Surrogate-model predictions

With ML-estimated r²SCAN, we obtain for interstitial potassium diffusion in tetragonal zirconium dioxide in P4_2/nmc, #137 (+1 charge state) a migration barrier of 1.71 eV.